Properties predicted by machine learning:

We ran ML-DFT (r2SCAN) on Sn4Al3SrOs2 (space group P-4m2) and found that its Drude plasma frequency is 3.38 eV.
We ran ML-r2SCAN, from the Fermi surface on InCu4La (space group F-43m) and found that its directionally averaged Drude plasma energy is 1.27 eV.